Surrogate-model predictions

4H-SiC (P63mc), N on C's site next to Te on Si's site by ML-HSE => binding energy of the complex (> 0 is attractive) for ($\mathrm{N_{C}}$-$\mathrm{Te_{Si}}$) (q = +1) from $\mathrm{N_{C}}$ (q = +1) + $\mathrm{Te_{Si}}$ (q = 0) 1.12 eV